| crystal | symmetry | functional | static dielectric constant |
|---|---|---|---|
| PbHBrF2 | P2_1/m | ML-r2SCAN meta-GGA | 26 |